Estimated by a model fitted to DFT

When Be on Si's site next to Pt on Si's site in 4H-SiC in P63mc is calculated with surrogate DFT-HSE06, the pairing energy (energy cost of separating the pair) for Be_Si⁰ + Pt_Si⁺¹ ⇌ (Be_Si–Pt_Si)⁺¹ is 0.93 eV.
When substitutional S neighboring substitutional Ti (S_Ge–Ti_Ge) in diamond-cubic germanium in Fd-3m is calculated with ML-estimated DFT-HSE06 (remark: shallow levels aren't counted), the (+2/+1) level relative to the valence band maximum is 0.2 eV.
We ran surrogate DFT-HSE06 on the Be interstitial neighboring the N interstitial (Be_i–N_i) in monoclinic hafnium(IV) oxide in P21/c and found that its pairing energy (energy cost of separating the pair) for Be_i⁺² + N_i⁻¹ ⇌ (Be_i–N_i)⁺¹ is 1.43 eV.
We ran ML-DFT-r2SCAN on S migration by the interstitial mechanism in YOF in R-3m (rhombohedral, charge 0) and found that its migration barrier is 1.38 eV.
When the Cu interstitial neighboring a native O interstitial (Cu_i–O_i) in α-quartz silicon(IV) oxide in P3221 is calculated with ML-predicted DFT-HSE06, the pairing energy (energy cost of separating the pair) for Fermi level in the middle of the gap is 2.2 eV.
When Ge_i migration in zinc-blende indium monophosphide (-2 charge state) is calculated with surrogate DFT-r2SCAN, the migration barrier is 1.06 eV.
When substitutional Sb neighboring the Cu interstitial (Sb_Si–Cu_i) in diamond cubic elemental silicon is calculated with surrogate DFT-HSE06, the pairing energy (energy cost of separating the pair) for neutral defects is 0.25 eV.
When F on O's site next to W on Zr's site in monoclinic ZrO2 in P21/c is calculated with ML-DFT-HSE06, the pairing energy (energy cost of separating the pair) for neutral defects is 0.59 eV.
We ran surrogate DFT-r2SCAN on vacancy-assisted diffusion of substitutional Ga on F sites in orthorhombic yttrium(III) fluoride (+5 charge state) and found that its migration barrier is 2.32 eV.
When Cd on the Al site neighboring Fe on the Al site (Cd_Al–Fe_Al) in α-aluminum(III) oxide is calculated with ML-predicted DFT-HSE06, the pairing energy (energy cost of separating the pair) for Cd_Al⁻¹ + Fe_Al⁻² ⇌ (Cd_Al–Fe_Al)⁻³ is -0.67 eV.
When a vacancy of O next to interstitial Cl in cubic Y2O3 in Ia-3 is calculated with ML-DFT-HSE06 (remark: shallow levels aren't counted), the (-1/-2) level's depth below the conduction band minimum is 0.03 eV.
When C on the B site neighboring Ge on the B site (C_B–Ge_B) in hexagonal boron nitride is calculated with ML-DFT-HSE06 (remark: shallow levels aren't counted), the (-1/-2) level relative to the valence band maximum is 5.38 eV.